Neural-network predictions for possibly hypothetical materials

ML-r²SCAN on a learned potential's paths run on hexagonal ZnCaSi (P6_3/mmc), Ca_i diffusion, path: the easiest finished: activation energy for migration = 0.74 eV
ML-HSE06 on a learned potential's paths run on rhombohedral Ti7Ba2O16 (R-3), barium vacancy (v_Ba) diffusion, ion charge: 2, path: the easiest finished: activation energy for migration = 1.42 eV
ML-r²SCAN+rVV10 on a learned potential's paths run on triclinic Sc4Ge3O12 (P-1), oxygen vacancy (v_O) diffusion, ion charge: -2, path: the easiest finished: activation energy for migration = 0.77 eV
ML-r²SCAN on a learned potential's paths run on V4Rh5In (P4/mmm), Rh migration by the interstitial mechanism, path: the easiest finished: activation energy for migration = 0.46 eV
ML-r²SCAN on a learned potential's paths run on monoclinic LuY7O12 (C2/c), oxygen vacancy (v_O) diffusion, ion charge: -2, path: the easiest finished: activation energy for migration = 1.04 eV
ML-r²SCAN on a learned potential's paths run on rhombohedral W3N2 (R-3m), nitrogen vacancy (v_N) diffusion, path: the easiest finished: activation energy for migration = 2.69 eV
ML-HSE06 on a learned potential's paths run on tetragonal LiSiC2 (I4_1/a), silicon vacancy (v_Si) diffusion, ion charge: 3, path: the easiest finished: activation energy for migration = 1.28 eV
ML-r²SCAN on a learned potential's paths run on trigonal Ta2Hg4O9 (P-3c1), mercury vacancy (v_Hg) diffusion, ion charge: 2, path: the easiest finished: activation energy for migration = 0.63 eV
ML-r²SCAN on a learned potential's paths run on orthorhombic Hg4Nb3Zr6C8 (Pmn2_1), carbon vacancy (v_C) diffusion, path: the easiest finished: activation energy for migration = 2.72 eV
ML-r²SCAN on a learned potential's paths run on Sr4HfGe3O12 (I4mm), O migration by the vacancy mechanism, charge: -2, path: the easiest finished: activation energy for migration = 0.66 eV
ML-r²SCAN on a learned potential's paths run on Pd3P (Pnma), Pd migration by the vacancy mechanism, path: the easiest finished: activation energy for migration = 0.81 eV
ML-r²SCAN+rVV10 on a learned potential's paths run on orthorhombic HfSc2S5 (Cmcm), sulfur vacancy (v_S) diffusion, ion charge: -2, path: the easiest finished: activation energy for migration = 1.42 eV
ML-r²SCAN on a learned potential's paths run on monoclinic hafnium vanadate (P2_1/c), hafnium vacancy (Va_Hf) diffusion, ion charge: 2, path: the easiest finished: activation energy for migration = 2.45 eV
ML-r²SCAN on a learned potential's paths run on Sc5Si3 (P63/mcm), Sc migration by the vacancy mechanism, path: the easiest finished: activation energy for migration = 1.28 eV
ML-r²SCAN on a learned potential's paths run on cubic manganese monotelluride (Fm-3m), tellurium vacancy (v_Te) diffusion, ion charge: -2, path: the easiest finished: activation energy for migration = 1.38 eV
ML-r²SCAN+U on a learned potential's paths run on monoclinic RuNi2Li3O6 (C2), Ru_i diffusion, ion charge: 3, path: the easiest finished: activation energy for migration = 0.95 eV